Estimates, from a fitted model

# ML-estimated bandgap [eV]; ML-estimated formation enthalpy [eV/atom]; ML-estimated Young's modulus [GPa]
AgCr0.9Fe0.1O2 2.50 -1.60 132
Ba2MgGe2S6O 3.42 -1.60 51
Ca2.55Sr0.45WO5Cl2 4.28 -2.89 66
PbWO3.92Te0.08 3.54 -1.90 63
Tl3Ga3Se10 1.67 -0.46 34.8
Ge0.02Te0.95Pb0.98S0.05 0.32 -0.35 59
Sr2SmSbO6 4.01 -2.99 172
RbSrB5O9 4.40 -2.77 64
Li1.6K0.4O 5.56 -1.89 99
P21/c Rb3CrN3 1.44 -0.42 35.0
Ga2Hf2O7 4.99 -3.07 274
P42mc SeSn2As2 0.55 -0.21 53
MgIn2TeO3 1.88 -1.80 81
Bi1.99Ca0.01Se3 0.32 -0.30 48.9
AlSb0.23As0.77 1.75 -0.50 96
Ag4.6Tl0.4GaS4 1.70 -0.32 31.0
CeCrSeO6 2.61 -2.23 157
Cs2Ba0.2Sr0.8V4O12 2.87 -2.57 54
Bi1.8Cr0.2TeSe2 0.27 -0.30 50.0
Fe0.06Mn0.94Sb2O4 2.45 -1.64 49.5
Mo0.9Ta0.1Te2 0.70 -0.32 65
S6TlTm3 2.01 -1.86 72
ZnW0.6Mo0.4N2 1.34 -0.48 314
AgGa0.5In0.5S2 2.24 -0.58 49.9
Y3Zn6CuAg15Se19 1.19 -0.63 51
Ca2SbBr 2.16 -1.63 48.4
BaMg1.6Cd2.4Se5 2.40 -1.24 47.5
In1.64Ga0.36CuS3.5 1.57 -0.68 69
Pt0.75Mn0.25O 0.84 -0.91 171
Ba3Gd2(AsO4)4 4.89 -2.63 90
Sr0.1Mg1.9GeO4 5.95 -2.70 185
RbFe2BBr2O3 3.42 -1.79 38.0